{"formula": "Hf3Sn on amorphous Al2O3", "xc": "ML-r2SCAN meta-GGA", "remark": "a learned potential made the glass", "ideal work of separation with unrelaxed surfaces [J/m2]": 1.9}
{"formula": "MgSn(BO3)2", "sg": "#148", "case": "substitutional Sb on the Sn site, in the growth that favours it most", "xc": "ML-r2SCAN with HSE06 band edges", "remark": "further charges may be stable", "midgap formation energy [eV]": -0.1}
{"formula": "P63mc BeO(10-10)/Pm-3m BaSnO3(100) heterojunction", "xc": "ML-r2SCAN+rVV10 with HSE06 band edges", "valence band offset ΔEv (positive if lower in BaSnO3) [eV]": -0.6}
{"formula": "C10H9Cl2NO3 (001)", "sg": "#2", "xc": "ML-r2SCAN+rVV10", "surface energy [J/m2]": 0.1}
{"formula": "Ac4Be3O9", "sg": "R32", "case": "(10-10) surface", "xc": "ML-r2SCAN meta-GGA", "IP [eV]": 4.7}
{"formula": "P63/mmc CuAlO2(11-20)/R-3m RbLaO2(10-14) heterojunction", "xc": "ML-r2SCAN+rVV10 with HSE06 band edges", "valence band offset ΔEv (positive if lower in RbLaO2) [eV]": 1.1}
{"formula": "Ba10La5Cu3Ag2O30", "sg": "#225", "xc": "ML-r2SCAN meta-GGA", "bulk elastic modulus [GPa]": 111}
{"formula": "YFeSc2O6", "sg": "#73", "case": "Y vacancy migration, ion charge: 2, path: the easiest", "xc": "ML-HSE06 on a learned potential's paths", "E_mig [eV]": 2.1}
{"formula": "P21/c Ba3As14(011)/I-42d AgGaSe2(110) interface", "xc": "ML-r2SCAN+rVV10", "remark": "this method failed a lab check", "work per unit area to separate the interface into two free surfaces [J/m2]": 0.4}
{"formula": "amorphous Si68Y19Ta13 oxide", "xc": "ML-r2SCAN meta-GGA", "remark": "a learned potential made the glass", "E_form [eV/atom]": -3.1}
{"formula": "Ti4Zn3N4", "sg": "#182", "xc": "ML-r2SCAN meta-GGA", "average linear thermal expansion coefficient at 300 K [ppm/K]": 9}
{"formula": "Ba2LaAgTeS6", "sg": "#9", "case": "neutral S-site vacancy, S-rich", "xc": "ML-r2SCAN meta-GGA", "formation enthalpy [eV]": 1.1}
{"formula": "Ta7SnN2", "sg": "P4/mmm", "xc": "ML-r2SCAN meta-GGA", "formation enthalpy [eV/atom]": -0.5}
{"formula": "yttrium sesquitelluride", "sg": "#166", "case": "yttrium–tellurium anti-site defect pair, charge: 0", "xc": "ML-r2SCAN+rVV10", "site-exchange energy for two neighboring atoms [eV]": 7.4}
{"formula": "SrBe2Po2O7", "sg": "Pmn21", "case": "at 300 K", "xc": "ML-r2SCAN meta-GGA", "phonon thermal conductivity of the isotopically pure crystal [W/(m K)]": 2.0}
{"formula": "Si0.64Y0.2Sr0.16O1.74 glass", "xc": "ML-r2SCAN meta-GGA", "remark": "a learned potential made the glass", "E_form [eV/atom]": -3.2}
{"formula": "Ti4NpSe5", "sg": "#12", "xc": "ML-r2SCAN meta-GGA", "bulk elastic modulus [GPa]": 77}
{"formula": "Zn0.68Zr0.32O1.32 glass", "xc": "ML-r2SCAN with HSE06's shift", "remark": "a learned potential made the glass; this method failed a lab check", "estimated optical band gap (Tauc) [eV]": 3.7}
{"formula": "Pbcn CaB2O4(001)/P-4m2 InGaSb2(100) [zincblende (110)] heterojunction", "xc": "ML-r2SCAN+rVV10 with HSE06 band edges", "valence band offset ΔEv (positive if lower in InGaSb2) [eV]": -3.5}
{"formula": "TeS3", "sg": "#161", "xc": "ML-r2SCAN meta-GGA", "remark": "without LO-TO splitting", "highest Γ-point phonon frequency [cm^-1]": 473}
{"formula": "Pt(110)/single-layer BiOI junction", "xc": "ML-r2SCAN+rVV10 with HSE06 band edges", "remark": "this method failed a lab check", "Schottky barrier to the conduction band [eV]": -0.3}
{"formula": "P63/mmc Ti3Al(0001) deposited on Fd-3m Gd2Sn2O7(110)", "xc": "ML-r2SCAN+rVV10 with HSE06 band edges", "remark": "this method failed a lab check; 4f levels left out", "Schottky barrier to the conduction band [eV]": 0.8}
{"formula": "P-3m1 PtTe2(0001) on I-42d CuInS2(103)", "xc": "ML-r2SCAN+rVV10 with HSE06 band edges", "remark": "this method failed a lab check", "Schottky barrier to the conduction band [eV]": 0.4}
{"formula": "Y4RhCu3", "sg": "#123", "case": "neutral Cu-site vacancy, Cu-rich", "xc": "ML-r2SCAN meta-GGA", "formation enthalpy [eV]": 0.7}
{"formula": "PdBi2/single-layer BiOI junction", "xc": "ML-r2SCAN+rVV10 with HSE06 band edges", "remark": "this method failed a lab check", "Schottky barrier to the conduction band [eV]": -0.5}
{"formula": "Al0.41Sc0.35Si0.24O1.62 glass", "xc": "ML-HSE06 hybrid DFT", "remark": "a learned potential made the glass", "estimated bandgap with tail states [eV]": 5.5}
{"formula": "Sc10Al3Sn3", "sg": "#189", "xc": "ML-r2SCAN+rVV10, quasi-harmonic to first order", "r²SCAN orientation-averaged coefficient of linear thermal expansion at 300 K [ppm/K]": 10}
{"formula": "Sn2SiO6", "sg": "#58", "xc": "ML-r2SCAN, quasi-harmonic to first order", "r²SCAN orientation-averaged coefficient of linear thermal expansion at 300 K [ppm/K]": 5}
{"formula": "La2NiN2", "sg": "#139", "xc": "ML-DFT (PBEsol)", "bulk resistivity at room temperature [uOhm cm]": 41}
{"formula": "Sb2Ru4O9", "sg": "#161", "xc": "ML-HSE06 hybrid DFT", "formation enthalpy [eV/atom]": -1.0}
{"formula": "Si0.58Y0.23Al0.19O1.79 glass", "xc": "an ML model of a learned potential", "density [g/cm³]": 3.0}
{"formula": "Na2Gd2Zr2Se9", "sg": "#2", "xc": "ML-HSE06 hybrid DFT", "high-frequency dielectric constant": 7.4}